Bi2InNb2C2 (Immm, #71)
functional: ML-r²SCAN
daylight through a 10 nm film: 22.5 %

IrO3 (Pnna)
functional: ML-r²SCAN
daylight through a 10 nm film: 46.9 %

Y2CuSiAu2 (P-31m, #162)
functional: ML-r²SCAN
daylight through a 10 nm film: 36.8 %

Ba2CuSn3Sb5 (Pnma)
functional: ML-r2SCAN+rVV10
daylight through a 10 nm film: 20.3 %

Cu5ZrMg6 (P2/m, #10)
functional: ML-r²SCAN
daylight through a 10 nm film: 21.9 %

BaMnSi2GeIr (P-4m2, #115)
functional: ML-r²SCAN
daylight through a 10 nm film: 30.6 %

Hf2AsSb3 (P-4m2)
functional: ML-r²SCAN
daylight through a 10 nm film: 19.2 %

Ti12CoMg3 (P4/mmm, #123)
functional: ML-r²SCAN
daylight through a 10 nm film: 22.0 %

Ni2Rh5P2 (P4/mmm)
functional: ML-r²SCAN
daylight through a 10 nm film: 20.2 %

Al3Mg8Ca14Si13 (Amm2, #38)
functional: ML-r²SCAN
daylight through a 10 nm film: 22.2 %

LaSc9Ag3 (C2/m)
functional: ML-r²SCAN
daylight through a 10 nm film: 29.4 %

PdSi9 (R-3m)
functional: ML-r²SCAN
daylight through a 10 nm film: 30.8 %

Pb4Pt3Pd (P63/mmc, #194)
functional: ML-r²SCAN
daylight through a 10 nm film: 26.8 %

Rb3BaSr3Ca4Mg (P4/nmm)
functional: ML-r²SCAN
daylight through a 10 nm film: 70.1 %

Ba3Ni2Ga2 (C2/m)
functional: ML-r²SCAN
daylight through a 10 nm film: 34.3 %

Sb3Pd3In (R-3m, #166)
functional: ML-r²SCAN
daylight through a 10 nm film: 25.2 %

Pt4Ir (I4/m, #87)
functional: ML-r²SCAN
daylight through a 10 nm film: 13.5 %

Y3Cu8Mg (R3m)
functional: ML-r²SCAN
daylight through a 10 nm film: 29.9 %

Ga2PtCoTe6 (Cm, #8)
functional: ML-r2SCAN+rVV10
daylight through a 10 nm film: 29.2 %

Au3TaGa2 (Pmma, #51)
functional: ML-r²SCAN
daylight through a 10 nm film: 19.2 %

GaPt4Ni4 (I4/mmm, #139)
functional: ML-r²SCAN
daylight through a 10 nm film: 20.3 %

Zr3Ga (Pmma)
functional: ML-r²SCAN
daylight through a 10 nm film: 19.4 %

CuAuTe (C2/m)
functional: ML-r2SCAN+rVV10
daylight through a 10 nm film: 28.8 %

Zr2NpC2N (P4/nmm, #129)
functional: ML-r²SCAN
daylight through a 10 nm film: 40.5 %